A fitted model's guesses for known or invented materials:

Fe$_{3}$Ir/amorphous ZrO$_{2}$ gate stack by ML-r2SCAN (remark: a learned potential made the glass) -> work per unit area to separate the interface without relaxation 2.34 J m-2
Ni$_{3}$Bi/amorphous Al$_{2}$O$_{3}$ gate stack by ML-r2SCAN (remark: a learned potential made the glass) -> work per unit area to separate the interface without relaxation 0.21 J m-2
Sr3Mo on amorphous ZrO2 by ML-r2SCAN (remark: a learned potential made the glass) -> work per unit area to separate the interface without relaxation 3.12 J m-2
Nb$_{3}$Pt/amorphous Al$_{2}$O$_{3}$ gate stack by ML-r2SCAN (remark: a learned potential made the glass) -> work per unit area to separate the interface without relaxation 2.56 J m-2
Ni$_{3}$Co/amorphous HfSiO$_{4}$ gate stack, interfacial oxygen 4.5 nm⁻² by ML-r2SCAN (remark: a learned potential made the glass) -> work per unit area to separate the interface without relaxation 1.46 J m-2
Mn$_{3}$V/amorphous Al$_{2}$O$_{3}$ gate stack by ML-r2SCAN (remark: a learned potential made the glass) -> work per unit area to separate the interface without relaxation 2.49 J m-2
Ir$_{3}$Ru/amorphous HfO$_{2}$ gate stack by ML-r2SCAN (remark: a learned potential made the glass) -> work per unit area to separate the interface without relaxation 1.97 J m-2
BiCa/amorphous Al$_{2}$O$_{3}$ gate stack by ML-r2SCAN (remark: a learned potential made the glass) -> work per unit area to separate the interface without relaxation 1.59 J m-2
BaLa on amorphous ZrO2 by ML-r2SCAN (remark: a learned potential made the glass) -> work per unit area to separate the interface without relaxation 3.13 J m-2
GaSi on amorphous SiO2 by ML-r2SCAN (remark: a learned potential made the glass) -> work per unit area to separate the interface without relaxation 0.49 J m-2
crystalline V$_{3}$TaN$_{4}$/amorphous ZrO$_{2}$ gate stack, interfacial oxygen 4.5 nm⁻² by ML-r2SCAN (remark: a learned potential made the glass) -> work per unit area to separate the interface without relaxation 3.87 J m-2
largely disordered TiZn/amorphous ZrO$_{2}$ gate stack, interfacial oxygen 4.5 nm⁻² by ML-r2SCAN (remark: a learned potential made the glass) -> work per unit area to separate the interface without relaxation 3.87 J m-2